Estimates, from a fitted model

For each compound: ML-estimated lattice constant a [nm]; ML-estimated thermal conductivity κ [W m⁻¹ K⁻¹]
Rb₄LiH₃Se₄S₁₆ (P4₁, No. 76), 1.030 0.73
Ti4Co2N (Fd-3m), 1.119 5.7
NH₂ (Fm3̄m, No. 225), 0.5740 5.1
ErSnNi₄ (P6/mmm, No. 191), 0.6293 13.5
Cs₂Ti₀.₆Sn₀.₄I₆ (Fm3̄m, No. 225), 1.255 0.308
Ba(AgSe)2 (P-3m1), 0.4565 0.70
CeLiCd (P6̄2m, No. 189), 0.708 9.9
Ca₃MgPtS₆ (R3̄c, No. 167), 1.000 1.26
Yb2NiS4 (Fd-3m), 0.938 1.79
Li6PIO5 (F-43m), 0.840 2.24
Ba3ZnPtO6 (R-3c), 1.016 1.22
Mn₃PO₄Br (P6₃mc, No. 186), 0.734 2.06
Eu₄Ti₇Al (Fd3̄m, No. 227), 1.035 2.89
Ag₂CoNiO₄ (R3̄m, No. 166), 0.2911 17.1
Ho₂CuO₄ (Fd3̄m, No. 227), 0.4142 5.6
Na₄ZrS₄O₁₆ (I4₁/a, No. 88), 0.932 1.80